None of the values below was calculated or measured; each is a machine-learned estimate of what the named method would yield. Some random noise has been added.

Note that the ML-estimated r2SCAN+rVV10 film-substrate work of separation (including relaxation, with the impurity remaining on the surface where it is more stable) for CoSi (110) (FeSi type) covered first with Si impurities at 3.7e14 cm⁻² and then with Au (001) (remark: this method has passed no lab check, and failed one on pairs that react) is about 2.6 J m⁻².
Within the ML-estimated r2SCAN+rVV10 approximation, the interfacial work of separation (both surfaces relaxed, impurity retained by the one that binds it more strongly) for the W (110)/MgO (110) (rock salt type) junction incorporating 1.3e15 atoms/cm² of Mg (remark: this method failed a lab check: a work of adhesion's change between two substrates) takes the value 2.06 J m⁻².
Q: What is the ML-estimated r2SCAN+rVV10 work of separation (relaxed separated slabs minus the joined interface, per unit area, with the impurity on its preferred side) for Pt (111) on MgGa2O4 (001) (spinel type) with 5.1 atoms of C per square nanometre between them (remark: this method failed a lab check: a work of adhesion's change between two substrates)? A: 1.0 J m⁻².
Applied to Cu (111) bonded to B2O3 (01-11) (trigonal boria type) with an amount of Si equivalent to 0.29 ML in between (remark: this method failed a lab check: a work of adhesion's change between two substrates), ML-estimated r2SCAN+rVV10 gives the interfacial work of separation (both surfaces relaxed, impurity retained by the one that binds it more strongly) as about 0.4 J m⁻².
Going by ML-estimated r2SCAN+rVV10, the work of separation (relaxed, with the impurity staying on whichever surface gives the lower energy) for the Co (0001)/Ta3N5 (011) (pseudobrookite type) interface with an amount of C equivalent to 1/4 ML (remark: this method failed its lab check) should be 1.89 J m⁻².
For the Cu (111)-on-HfO2 (-111) (baddeleyite structure) interface carrying F at a coverage of 1/2 ML (remark: this method failed a lab check: a work of adhesion's change between two substrates), ML-estimated r2SCAN+rVV10 gives the relaxed work of separation as 1.5 J m⁻².
Within ML-estimated DFT-r2SCAN, the work of separation (relaxed, with the impurity staying on whichever surface gives the lower energy) for an interface holding 3.7e14 atoms/cm² of Si between Cu (111) and MoO2 (-101) (tugarinovite type) (remark: not checked against measurements) comes to 0.59 J m⁻².
